# Learned estimates of DFT results (not first-principles results)

compound & symmetry & method & remark & result \\
\hline
Sr$_{2}$PdO$_{3}$(001) contacted by LiGa(100), coincidence cell 2 & - & ML-r2SCAN+rVV10 with HSE06 band edges & this method failed a lab check & electron Schottky barrier 0.5 eV \\
Dy$_{4}$As$_{3}$Se & Pm & ML-r2SCAN+rVV10, quasi-harmonic to first order & - & average linear CTE at 300 K (r2SCAN) 10 ppm/°C \\
CaZnClF3 & Cmc21 & ML-HSE06, on the structure from r2SCAN & - & ε$_{∞}$ (HSE06) 2.4 \\
monolayer ZrS$_{3}$ on a ZrSiS electrode & - & ML-r2SCAN+rVV10 with HSE06 band edges & this method failed a lab check & electron Schottky barrier 0.2 eV \\